Surrogate-model predictions for possibly hypothetical materials (not first-principles results):

[ML-DFT (r2SCAN)] CaSi/F-terminated diamond(001): interface energy = -3.50 J/m²
[ML-DFT (r2SCAN)] Li4P2O8·4H2O (space group P2_1/c, No. 14): hole mass = 22.1 m_e
[ML-r2SCAN+rVV10] SnBa3O5(100) surface (space group P4/ncc, No. 130): ionization energy = 3.24 eV
[ML-DFT (r2SCAN)] amorphous Ni58La21B13P8 (remark: a learned potential made the glass; the modulus is about 15% above a fully relaxed glass's): Young's modulus = 76 GPa
[ML-DFT (r2SCAN)] Lu2Si3Sn2O13 (space group P-1, No. 2): mean lattice thermal conductivity with one isotope of each element at 300 K by the Boltzmann equation in r2SCAN = 5.9 W/(m K)
[ML-hybrid DFT (HSE06)] YGa3O6 (space group Ia-3, No. 206), neutral missing O atom (V_O), O-rich: formation energy = 4.87 eV
[ML-DFT (r2SCAN)] Au2Ag2Mg7 (space group Imm2, No. 44): bulk modulus = 64 GPa
[ML-r2SCAN+rVV10] Ca2GeSe4(013) surface (space group Pnma, No. 62): surface energy = 0.63 J/m²
[ML-DFT (r2SCAN)] Be2Li3NaF8 (space group Pmma, No. 51): electronic permittivity = 1.88
[ML-RPBE] FeZr2(001) surface (space group I4/mmm, No. 139): adsorption energy of H by RPBE = -0.69 eV
[ML-DFT (r2SCAN)] amorphous SiO2/HfO2 stack with an oxide layer whose cations are 75% tin and 25% ytterbium (remark: a learned potential made the glass; this method failed a lab check; the HfO2 is largely crystalline): threshold shift = -0.052 V
[ML-r2SCAN+rVV10] C6H5ClN2O(10-2) surface (space group P2_1/c, No. 14): ionization energy = 5.77 eV
[ML-hybrid DFT (HSE06)] laurionite-type BaOHCl: electronic permittivity = 2.77
[ML-hybrid DFT (HSE06)] CaBa2O3(101) surface (space group Immm, No. 71), from the bulk band edges: ionization energy = 3.46 eV
[ML-r2SCAN+rVV10] Ta2I5Br(001) surface (space group Pmmn, No. 59): ionization energy = 5.11 eV
[ML-r2SCAN with hybrid band edges] film of a-Ca0.6Ge0.4O1.4 on 4H-SiC (remark: a learned potential made the glass; this method failed a lab check): electron barrier = -0.11 eV
[ML-DFT (r2SCAN)] PuCuF6(10-1) surface (space group P-1, No. 2): ionization energy = 7.73 eV
[ML-r2SCAN+rVV10] V4S2O3F10(10-1) surface (space group P1, No. 1): ionization energy = 7.36 eV
[ML-RPBE] AuPd14Ni(211) surface (space group Amm2, No. 38): adsorption energy of H by RPBE = -0.43 eV
[ML-DFT (r2SCAN)] Mo3Ni2LaAs2 (space group Pnma, No. 62): plasma frequency = 1.95 eV
[ML-r2SCANh] In5CuTe8 (space group C2, No. 5) (remark: without LO-TO splitting): highest zone-center phonon = 187 cm⁻¹
[ML-hybrid DFT (HSE06)] CaPd2S3 (space group P41212), S vacancy (remark: further charges may be stable): transition level above valence band (+1/0) = 0.51 eV
[ML-r2SCAN+rVV10] Rb2CeBr4Cl2 (space group C2/m): estimated band gap = 1.45 eV
[ML-DFT (r2SCAN)] Cu3Ba2 (space group Cmcm, No. 63): formation energy = 0.02 eV per atom
[ML-HSE06+SOC] junction between In0.25Ga0.75As0.6875Sb0.3125 and In0.375Al0.625As0.5625P0.4375, (001) orientation, at the in-plane lattice constant of AlP0.25Sb0.75 (remark: this method failed a lab check): hole barrier from the first layer into the second = 0.62 eV
[ML-DFT (r2SCAN)] Mg2Ca2GeSi (space group P4mm, No. 99): electron effective mass = 0.33 electron masses
[ML-DFT (r2SCAN)] WSnCa2O6 (space group P3, No. 143): electron effective mass = 2.8 electron masses
[ML-DFT (r2SCAN)] AlPtLi3 (space group P-4m2, No. 115): formation energy = -0.55 eV per atom
[ML-DFT (r2SCAN)] K2Cu3Si5O14 (space group P-1): shear modulus = 33.3 GPa
[ML-DFT (r2SCAN)] Ta4Ni2C (space group Fd-3m): estimated band gap = 0.00 eV
[ML-hybrid DFT (HSE06)] SnTiRaBaO6 (space group Fm-3m, No. 225): electronic permittivity = 4.59
[ML-DFT (r2SCAN)] Au4Cu2Sr3 (space group C2/m, No. 12): plasma frequency = 4.54 eV